Formula, Symmetry, Case, Functional, Remark, Result
cubic zinc thiogallate (ZnGa₂S₄), I4̄3m, at 300 kelvin, ML-DFT (r2SCAN), -, isotopically pure lattice thermal conductivity 16.2 W/(m K)
amorphous As95Y5 oxynitride with 9% N, -, -, ML-DFT (r2SCAN), a learned potential made the glass, formation energy -1.76 eV/atom
amorphous (ZnO)₀.₆₆(SnO₂)₀.₃₄, -, -, ML-r2SCAN+rVV10, a learned potential made the glass, density 6.10 g/cm³
ε-indium(III) sulfide, -, Zr-on-In substitution, ML-r2SCAN with HSE06 band edges, further charges may be stable, transition level above valence band (+1/0) 1.38 eV
LaRhIrSi2, I-4m2, -, ML-DFT (r2SCAN), -, predicted band gap 0.00 eV
monoclinic In₂Ca₃P₄, P2₁, -, ML-DFT (r2SCAN), -, shear modulus 29.2 GPa
monoclinic ClF·HF, P2₁/m, -, ML-r2SCAN and HSE06, -, static permittivity 5.27
CsBeVS3, R3m, -, ML-DFT (r2SCAN), -, shear modulus 28.0 GPa
rhombohedral MnRa₂B₆O₁₂, R3̄, -, ML-hybrid DFT (HSE06), -, electronic permittivity 2.77
crystalline Ti3ZrC4 on amorphous HfO2 with 2 O/nm² between them, -, -, ML-DFT (r2SCAN), a learned potential made the glass; this method failed a lab check, effective work function 3.50 eV
tetragonal Ti₁₄Sb₃₀Pd₉, I4/mmm, -, ML-DFT (r2SCAN), -, energy of formation -0.42 eV per atom
Re(0001)/NbB(010) (CrB structure), -, -, ML-r2SCAN+rVV10, this method failed a lab check, work of separation 4.94 J/m²
TlBO2, R-3c, -, ML-DFT (r2SCAN), -, electronic permittivity 3.85
B2SbAs, P-4m2, "B migration by the interstitial mechanism, charge: 3, path: the easiest", ML-HSE06 on a learned potential's paths, -, migration barrier 0.66 eV
tetragonal ThSiS₄, I4₁/a, -, ML-r2SCAN+rVV10, -, predicted band gap 2.09 eV
trigonal V₂DyRb₃O₈, P3̄m1, "vacant Dy site, at the chemical potential limit most favorable to the defect", ML-r2SCAN with HSE06 band edges, further charges may be stable, formation energy with Fermi level in mid gap 3.11 eV